TmRhB4 in Pbam
functional: ML-r²SCAN
imaginary part of the interband dielectric function at 1.5 eV: 15.1

Mg₃Ag₂Ga₉ in Immm, no. 71
functional: ML-r²SCAN
imaginary part of the interband dielectric function at 1.5 eV: 47.7

La₄AgAu in P4/mmm, no. 123
functional: ML-r²SCAN
imaginary part of the interband dielectric function at 1.5 eV: 27.4

Sr₃NiAl₃Sn₂ in P4₂/mmc, no. 131
functional: ML-r²SCAN
imaginary part of the interband dielectric function at 1.5 eV: 26.4

Sr12Zr12Al4Ag3Ge in P21/m
functional: ML-r²SCAN
imaginary part of the interband dielectric function at 1.5 eV: 22.1

Li₂FeGe in F4̄3m, no. 216
functional: ML-r²SCAN
imaginary part of the interband dielectric function at 1.5 eV: 23.9

Cu₃Ag₄Sn₂O₁₀ in C2/m, no. 12
functional: ML-r²SCAN+U
imaginary part of the interband dielectric function at 1.5 eV: 3.94

Pd2ZnAg in Cmmm
functional: ML-r²SCAN
imaginary part of the interband dielectric function at 1.5 eV: 17.8

Al8In3SnIr4 in Cmmm
functional: ML-r²SCAN
imaginary part of the interband dielectric function at 1.5 eV: 18.9

PtCa₃ in Pmmn, no. 59
functional: ML-r²SCAN
imaginary part of the interband dielectric function at 1.5 eV: 15.6

ordered SrPd₂Sn₁.₅Ge₀.₅ in P4̄m2, no. 115
functional: ML-r²SCAN
imaginary part of the interband dielectric function at 1.5 eV: 17.7

Au3Sb4 in C2/m
functional: ML-r²SCAN
imaginary part of the interband dielectric function at 1.5 eV: 32.6

Ta₄NbZr in P6̄m2, no. 187
functional: ML-r²SCAN
imaginary part of the interband dielectric function at 1.5 eV: 20.3

Y₂CoTe₉ in P4/mmm, no. 123
functional: ML-r²SCAN
imaginary part of the interband dielectric function at 1.5 eV: 18.3

MnPdCu₂ in P4/mmm, no. 123
functional: ML-r²SCAN
imaginary part of the interband dielectric function at 1.5 eV: 25.8

Sr₂TiZn₃Sb₄ in C2/m, no. 12
functional: ML-r²SCAN+rVV10
imaginary part of the interband dielectric function at 1.5 eV: 10.2